ML-r2SCAN gives Si3As3Ir2Pt18 (space group P4/mmm) an ε″ (interband, 3 eV) of 18.2.

ML-r2SCAN gives RbSb2F11 (space group P2_1/c) a m*_DOS,h of 24.3 m_e.

ML-r²SCAN+U predicts that ordered Cs0.5K0.5UB2O6 (space group C2/c) has a bulk modulus of elasticity of 50 GPa.

ML-r²SCAN with HSE06 band edges predicts that a Ni dopant on a Sc site in Sc7BN8 (space group Cm) (at the chemical potential limit most favorable to the defect) (remark: further charges may be stable) has a defect formation energy at the valence band maximum (q = +2) of 1.97 eV.

ML-r2SCAN gives YNb7O19 (yttrium niobium oxide) (space group P321) an optical reflectivity at photon energies below Eg of 0.172.

ML-r²SCAN+U+rVV10 gives KNa4MnMo2F15 (space group P-1) a T_ord (mean field) of 5.2 K.

ML-r2SCAN gives the Co-Ni compound Co3Ni (space group Pm-3m) an average sound speed v_avg of 3.55 km s⁻¹.

ML-r²SCAN+U gives Ca2LaMoO6 (calcium lanthanum molybdenum oxide) (space group P2_1/c) a speed of longitudinal sound waves of 6.38 km s⁻¹.